{"compound": "CaTa2O6", "space_group": "P-3", "system": "(10-12) surface", "method": "ML-r2SCAN", "IP [eV]": 7.38}
{"compound": "Ga3Rh5O12", "space_group": "C2/c", "system": "(100) face", "method": "ML-r2SCAN", "IP [eV]": 4.92}
{"compound": "KHoTe2", "space_group": "R-3m", "system": "(0001) face", "method": "ML-r2SCAN+rVV10", "remark": "4f levels left out", "IP [eV]": 1.96}
{"compound": "Bi3TeBr7", "space_group": "C2/m", "system": "(110) face", "method": "ML-r2SCAN+rVV10", "IP [eV]": 6.66}
{"compound": "Y3Tl3TeO12", "space_group": "P21", "system": "(001) surface", "method": "ML-r2SCAN", "IP [eV]": 6.27}
{"compound": "Cd3ZnO4", "space_group": "Pmn2_1", "system": "(010) face", "method": "ML-r2SCAN+rVV10", "IP [eV]": 5.76}
{"compound": "CuPdP2O7", "space_group": "C2", "system": "(101) face", "method": "ML-r2SCAN", "IP [eV]": 6.80}
{"compound": "Ca2P2O7", "space_group": "C2/m", "system": "(131) face", "method": "ML-r2SCAN", "IP [eV]": 6.63}
{"compound": "SiAs4S4", "space_group": "I-4", "system": "(100) face", "method": "ML-r2SCAN+rVV10", "IP [eV]": 5.52}
{"compound": "EuBr2", "space_group": "Fm-3m", "system": "(110) face", "method": "ML-r2SCAN+D4", "IP [eV]": 3.48}
{"compound": "MnPd3S8", "space_group": "R-3m", "system": "(10-11) surface", "method": "ML-r2SCAN", "IP [eV]": 5.71}
{"compound": "Ca2GeI2", "space_group": "C2/m", "system": "(11-1) face", "method": "ML-r2SCAN", "IP [eV]": 3.92}